Machine-learning estimates, not calculations

ML-r2SCAN+rVV10 predicts that Cr(110)/BaO(001) (rock salt structure) (remark: this method failed a lab check: a work of adhesion's change between two substrates) has a work of separation of 1.03 J/m².

ML-r2SCAN+rVV10 gives R32 Ni3S2(01-12) on Pm-3m ScPd3(110) a work of separation of 3.43 J/m².

ML-r2SCAN+rVV10 predicts that the BaSe₃(100)/hexagonal ZnS(101̄0) [4H polytype] interface has a work of separation of 0.45 J/m².

ML-r2SCAN+rVV10 predicts that the Rh₂P(100)/Pt₃Si(101̄) interface has a work of separation of 3.92 J/m².

ML-r2SCAN+rVV10 gives C2/c LiTa3O8(110) on P4/mmm K2PtCl4(001) a work of separation of 0.25 J/m².

ML-r2SCAN+rVV10 gives P63/mmc WB2(0001) on I-42d AgGaSe2(103) (remark: this method failed a lab check: work of separation) a work of separation of 2.72 J/m².

ML-r2SCAN+rVV10 gives the GaAs(100)/AgCuS(010) interface a work of separation of 1.69 J/m².

ML-r2SCAN+rVV10 gives I4/mcm Nb5Ge3(110) on Pm-3m RuAl(100) a work of separation of 5.66 J/m².

ML-r2SCAN+rVV10 predicts that Ca(001)/ZnGa₂O₄(001) (spinel structure) (remark: this method failed a lab check: a work of adhesion's change between two substrates) has a work of separation of 1.8 J/m².

ML-r2SCAN+rVV10 predicts that the Pt(110)/Co₂FeAl(100) interface has a work of separation of 4.72 J/m².

ML-r2SCAN+rVV10 predicts that the VIr₃(100)/Tb₂O₂Te(102) interface (remark: this method failed a lab check: work of separation) has a work of separation of 2.17 J/m².

ML-r2SCAN+rVV10 gives the Mg(101̄1)/Cu₃Au(100) interface a work of separation of 2.52 J/m².

ML-r2SCAN+rVV10 gives the CoPt(100)/Te(101̄0) interface (remark: this method failed a lab check: work of separation) a work of separation of 2.17 J/m².

ML-r2SCAN+rVV10 predicts that the Hf₂Te(100)/CoSn₂(101) interface has a work of separation of 1.5 J/m².

ML-r2SCAN+rVV10 gives the PdCoO₂(011̄2)/Na(100) interface a work of separation of 1.39 J/m².

ML-r2SCAN+rVV10 gives the VRh₃(100)/LaCuO₂(011̄2) interface (remark: this method failed a lab check: work of separation) a work of separation of 2.28 J/m².

ML-r2SCAN+rVV10 predicts that the Be₂C(111)/CaAgP(101̄0) interface has a work of separation of 1.13 J/m².

ML-r2SCAN+rVV10 gives Pm-3n Mo3Si(110) on P213 PtAl(110) a work of separation of 4.8 J/m².

ML-r2SCAN+rVV10 predicts that the NdHg(111)/Co₂MnSi(111) interface has a work of separation of 3.29 J/m².

ML-r2SCAN+rVV10 predicts that Im-3m W(110) on Fm-3m Pb(111) has a work of separation of 2.51 J/m².

ML-r2SCAN+rVV10 gives the AlInAs₂(001) [zincblende (100)]/ZnTe(100) interface a work of separation of 1.01 J/m².

ML-r2SCAN+rVV10 predicts that the MnSb(101̄0)/LaS(100) interface has a work of separation of 1.08 J/m².

ML-r2SCAN+rVV10 predicts that Sr(001)/Si₃N₄(101̄0) (α-silicon nitride structure) (remark: this method failed its lab check) has a work of separation of 2.03 J/m².

ML-r2SCAN+rVV10 gives I-4 Ni3P(110) on Fm-3m ThGe(100) a work of separation of 2.56 J/m².

ML-r2SCAN+rVV10 predicts that the PdCoO₂(011̄2)/LuRh₂(111) interface has a work of separation of 3.26 J/m².

ML-r2SCAN+rVV10 gives I-42d SiO2(001) on F-43m BAs(100) a work of separation of 2.23 J/m².

ML-r2SCAN+rVV10 predicts that the Sb₂Te(0001)/K₃As(101̄0) interface (remark: this method failed a lab check: work of separation) has a work of separation of 0.39 J/m².

ML-r2SCAN+rVV10 gives the V₂C(111)/LaSb(100) interface a work of separation of 2.07 J/m².

ML-r2SCAN+rVV10 gives the SiO₂(110) [I4̄2d]/SbI₃(101̄1) interface a work of separation of 1.07 J/m².

ML-r2SCAN+rVV10 gives the Mo₅Si₃(110)/GaPO₄(101̄2) interface (remark: this method failed a lab check: work of separation) a work of separation of 2.3 J/m².

ML-r2SCAN+rVV10 gives the LaSe(100)/Nb₂AlC(0001) interface a work of separation of 2.12 J/m².

ML-r2SCAN+rVV10 predicts that the Sn(110)/Ti₅Si₄(100) interface has a work of separation of 2.38 J/m².